Estimates for ideal, clean interfaces

ML-r2SCAN+rVV10 gives Cs2S(100) (Pnma) on top of SrZnF4(001) (I41/a) a work of separation of 0.33 J/m². ML-r2SCAN+rVV10 predicts that P63/mmc MnBi(10-10) on F-43m SiC(110) (remark: this method failed a lab check: work of separation) has a work of separation of 1.9 J/m². ML-r2SCAN+rVV10 predicts that ScRh3(110) (Pm-3m) on top of MoO3(100) (Pnma) (remark: this method failed a lab check: work of separation) has a work of separation of 2.22 J/m². ML-r2SCAN+rVV10 predicts that Im-3m Cr(100) on P4/mbm Ta3B2(110) has a work of separation of 4.25 J/m². ML-r2SCAN+rVV10 predicts that Fm-3m LuS(100) on Pnnm Zr2Se(100) has a work of separation of 1.44 J/m². ML-r2SCAN+rVV10 predicts that ZrSi2(021) (Cmcm) on top of SrIn2P2(10-10) (P63/mmc) (remark: this method failed a lab check: work of separation) has a work of separation of 0.78 J/m². ML-r2SCAN+rVV10 gives Zr2Si(001) (I4/mcm) on top of TaC(100) (Fm-3m) a work of separation of 3.17 J/m². ML-r2SCAN+rVV10 predicts that Ca3AsN(100) (Pnma) on top of RuSi(110) (P213) has a work of separation of 2.13 J/m².